Machine-learning estimates, not calculations

- P63/mmc Ti3Al(0001) on F-43m BAs(111)B: ML-r2SCAN+rVV10 (remark: this method failed a lab check: work of separation) work of separation W_sep 3.03 J/m^2
- I4/mmm TiAl3(112) on Pmc21 AlGaN2(100) [wurtzite (11-20)]: ML-r2SCAN+rVV10 (remark: this method failed a lab check: work of separation) work of separation W_sep 2.65 J/m^2
- Pm-3m LaSn3(100) on P4/nmm PrOCl(001): ML-r2SCAN+rVV10 (remark: this method failed a lab check: work of separation) work of separation W_sep 0.41 J/m^2
- tetragonal TaO2 (100)/cubic ScAl3 (111) interface: ML-r2SCAN+rVV10 work of separation W_sep 1.7 J/m^2